Estimates, from a fitted model

# ML-estimated band gap [eV]; ML-estimated rigidity modulus [GPa]; ML-estimated Debye temperature Θ_D [K]
Cr2AsS6Au | 1.26 23.2 254
Tl2SeBr6 | 2.04 8.4 124
K9Bi13O24 | 2.75 17.5 199
BaYGe4N7 | 3.46 79 501
LuSe6In3 | 1.35 18.5 193
SiPGa | 1.74 57 468
GaFeCuO4 (No. 166) | 1.91 65 504
La0.57Y0.43Cl3 | 6.68 15.6 240
K3YbAs2S8 (No. 15) | 1.82 9.7 198
Lu0.96Sb0.04I3 | 3.48 8.5 116
Cs2SnBr3.9Cl2.1 | 3.41 5.7 118
NaPrSe3 | 1.62 16.5 199
Co0.5Cr0.5WO4 | 1.99 82 472
Cs2P2Au2Se7 | 1.97 7.9 123
Cu2CdGeSSe3 | 1.50 23.6 242
CsBa4LaAs4S12 | 2.33 15.0 208